Neural-network predictions for known or invented materials:

TiTe on AlAs(110) / ML-r²SCAN / interfacial energy 0.52 J/m^2
RhPb2 contact to Si (110) / ML-r²SCAN / interfacial energy 0.05 J/m^2